Task: estimate the ML-r2SCAN result for Zr12V5Si3P13 [P-6m2, No. 187].
Answer: solar-weighted absorptance of an optically thick sample 45.4 %

Task: estimate the ML-r2SCAN+U result for YNi2O4 [Fd-3m, No. 227].
Answer: solar-weighted absorptance of an optically thick sample 75.5 %

Q: What does ML-r2SCAN give for Sr2Rh2Zn [Immm]?
A: The solar-weighted absorptance of an optically thick sample is 48.2 %.

Task: estimate the ML-r2SCAN result for HfTiAl2Pt2 [Cmce, No. 64].
Answer: solar-weighted absorptance of an optically thick sample 43.8 %

Task: estimate the ML-r2SCAN result for InGa5CuAg6 [Cmc21].
Answer: solar-weighted absorptance of an optically thick sample 19.5 %

Q: What does ML-r2SCAN give for Co14NiPt [Amm2]?
A: The solar-weighted absorptance of an optically thick sample is 30.0 %.

Task: estimate the ML-r2SCAN result for Zr4RhSb [P4/mmm].
Answer: solar-weighted absorptance of an optically thick sample 41.4 %

Task: estimate the ML-r2SCAN result for Fe4Ni2Pt [P2/m, No. 10].
Answer: solar-weighted absorptance of an optically thick sample 34.6 %